Estimates, from a fitted model

Columns: ML-estimated static dielectric constant; ML-estimated band gap [electron volts]; ML-estimated energy of formation [eV/at.]; ML-estimated T_m [K]; ML-estimated rigidity [GPa]
KInO<sub>2</sub> is 10, 3.81, -1.87, 1837, 53
Co<sub>0.3</sub>Nb<sub>0.7</sub>O<sub>3</sub>Pb is 63, 2.29, -2.07, 1524, 53
Sr<sub>3</sub>LaNb<sub>3</sub>S<sub>12</sub> is 24, 1.73, -1.66, 1419, 25.8
Nb<sub>0.24</sub>AgAs<sub>0.76</sub>O<sub>3</sub> is 14, 2.62, -1.31, 971, 20.5
Ca<sub>2</sub>SnC<sub>4</sub>O<sub>8</sub> (C2/c, no. 15) is 8, 3.81, -1.88, 1003, 20.3
VO<sub>2</sub>F is 23, 2.34, -2.50, 768, 29.8
MnZrAs<sub>2</sub>O<sub>8</sub> is 11, 3.77, -2.18, 1479, 41.3
RbCa(NO<sub>2</sub>)<sub>3</sub> (R3, no. 146) is 5.8, 3.37, -1.11, 708, 14.5
BaSiNiO<sub>4</sub> is 10, 4.13, -2.72, 1908, 45.2
Mg<sub>3</sub>(AsO<sub>4</sub>)<sub>2</sub> is 6.7, 5.59, -2.39, 1654, 47.5
NdZn3(OH)6F3 is 10, 5.14, -1.94, 905, 27.1
KNbPb2Cl10 is 16, 3.10, -1.46, 623, 8.1
CsDyK<sub>2</sub>O<sub>8</sub>P<sub>2</sub> (P-3m1, no. 164) is 9, 6.96, -2.93, 1557, 28.9
Fe<sub>1.18</sub>Sb<sub>0.82</sub>O<sub>4</sub> is 17, 2.30, -1.66, 1680, 98
Al<sub>0.7</sub>In<sub>0.3</sub>N is 10, 3.69, -1.14, 2210, 101
Ca4YbSb3O10 is 13, 2.81, -2.67, 1543, 31.9
TiNi2Mo3O12 is 13, 2.01, -2.05, 1521, 53
FeSc<sub>2</sub>O<sub>4</sub> is 14, 2.82, -3.19, 2191, 62
YTaSiO<sub>6</sub> is 18, 4.75, -3.41, 2104, 79
Sm<sub>2</sub>S<sub>3</sub>O<sub>12</sub> (Pbcn, no. 60) is 7.6, 6.99, -2.39, 1038, 23.1
Ca<sub>2</sub>MgO<sub>7</sub>Te<sub>2</sub> is 10, 4.13, -2.30, 1326, 30.4
Pb<sub>2</sub>MnNiO<sub>6</sub> is 27, 1.12, -1.39, 1315, 58
Ca<sub>0.06</sub>Ti<sub>0.94</sub>O<sub>2</sub> is 55, 3.25, -3.29, 1918, 81
Ba<sub>5</sub>As<sub>2</sub>Nb<sub>2</sub>O<sub>15</sub> is 16, 3.98, -2.84, 1717, 38.5
ErTiVO<sub>6</sub> (Pbcn, no. 60) is 20, 2.67, -3.18, 1681, 60
HO4Cl is 4.8, 8.55, -0.26, 246, 6.9
Ge<sub>3</sub>Mg<sub>4</sub>MnO<sub>11</sub> is 9, 4.04, -2.54, 1717, 70
NbInAgI<sub>3</sub>O<sub>12</sub> is 21, 2.93, -0.99, 935, 27.4
Na<sub>3</sub>LaB<sub>2</sub>O<sub>6</sub> is 11, 5.31, -2.74, 1481, 31.0
CaH4SO2CN is 6.9, 3.81, -1.09, 703, 13.3
PF3 is 5.1, 7.72, -2.43, 184, 3.73
PtO<sub>0.04</sub>S<sub>0.96</sub> is 13, 1.03, -0.40, 1524, 36.9